At the ML-hybrid DFT (HSE06) level, niobium pentoxide (Nb2O5) (Pmmn) shows a refractive index of 2.13. At the ML-DFT (r2SCAN) level, ZrTi2Ge2Mo3Ru3 (P4/mmm) shows an elastic constant (C44) of 90.9 GPa. According to ML-r²SCAN+rVV10, CrPoI (C2/m) has a largest atomic moment of 3.40 μB. According to ML-DFT (r2SCAN), silver arsenide (Ag3As) (Pmm2) has a states at Fermi level with spin-orbit coupling of 0.274 per eV per atom. At the ML-r²SCAN+SOC level, C22H36N4O8 (P-1) shows a r2SCAN gap with the coupling of 3.99 eV. At the ML-r²SCAN shifted to the HSE06 gap level, TlLiMgO2 (I-4m2) shows a direct absorption at 589 nm of 0.0 per μm. At the ML-DFT (r2SCAN) level, Mg3ZrSn4 (I4/mmm) shows a reflectance (550 nm) of 64.0 %. At the ML-DFT (r2SCAN) level, Pd2Co9Y (P4/mmm) shows a hydrostatic bulk modulus of 164 GPa. At the ML-r²SCAN+rVV10 level, hexagonal Ru(0001) deposited on orthorhombic Ru2Si(001), coincidence cell 3 shows a contact potential of 0.40 eV. According to ML-DD-r²SCANH with spin-orbit coupling, barium magnesium disilicate (Ba2MgSi2O7) (P42/mnm) has an excess of the least direct gap over the band gap by DD-r2SCANH of 0.084 eV. At the ML-DFT (r2SCAN) level, La3Mg4Si4 (Immm) shows a bulk over shear modulus of 1.43. At the ML-r²SCAN+U level, Cs2CoF4 (I4/mmm) (at 300 K) shows a frequency below which heat is carried (90%) of 156 cm-1. At the ML-DFT (r2SCAN) level, PbHfO4 (I41md) shows a size of hydrostatic d of 0.32 pC/N. According to ML-DFT (r2SCAN), BaLaZn2Si2 (P-3m1) has a longitudinal sound speed of 4.83 km/s. At the ML-r²SCAN+rVV10 level, CaLaCuTe2Se (Cm) shows a cohesive energy of 4.56 eV/atom. According to ML-r²SCAN+rVV10, Sc4SiAs2S (P2/m) has a daylight through a 10 nm film of 34.4 %. At the ML-r²SCAN+U level, GeFe3F9 (P21/m) shows a distance to the next valence band of its spin of 0.051 eV. According to ML-r²SCAN+rVV10, HgGa2O2S2 (C2) has a cohesive energy of 3.78 eV/atom. According to ML-DFT (r2SCAN), Cs3KTc3Mo9As8 (C2/m) has a least unscreened plasma energy over polarisations of 0.36 eV. According to ML-DFT (r2SCAN), Ba2CoN2 (C2/m) has a distance to the next conduction band of its spin of 0.19 eV. At the ML-DFT (r2SCAN) level, Fe2As3Se (Pm) shows a resistivity times mean free path of 40.0 ×10⁻¹⁶ Ω m². At the ML-DFT (r2SCAN) level, Ba2BiSbO6 (C2/m) shows a distance to the next valence band of 1.144 eV. At the ML-DFT (r2SCAN) level, Si3MnRu4 (P4/mmm) shows a density of 8.90 g/cm³. According to ML-r²SCAN+rVV10, CaSnTeS (P21/c) has a cohesive energy with spin-orbit coupling of 3.93 eV/atom. According to ML-r²SCAN+U+rVV10, MgMn3O7 (R-3) has a predicted least direct gap slope with log volume of -1.52 eV. At the ML-r²SCAN+rVV10 level, Ir6PtI10 (P-1) shows a universal anisotropy index of 1.38. According to ML-DFT (r2SCAN), AgAsS2 (C2/c) has a highest polar longitudinal frequency of 378 cm-1. According to ML-DFT (r2SCAN), ScAlVAuN (P-6) has a resistivity times mean free path of 26.0 ×10⁻¹⁶ Ω m². According to ML-r²SCAN shifted to the HSE06 gap, Ca4ZnGa7P7O33 (R3m) has a refractive index at 589 nm (across c) of 1.68. According to ML-r²SCAN+rVV10, cubic DyH2(110) deposited on tetragonal Mo5Si3(101), coincidence cell 3 has a contact potential of -2.60 eV. At the ML-r²SCAN+rVV10 shifted to the HSE06 gap level, P12H17Tl3I2Pd (P-1) shows an onset of direct absorption at 10 per μm of 2.84 eV. According to ML-DFT (r2SCAN), ZnGdAlO4 (I4mm) has a magnon bandwidth of 0.63 meV.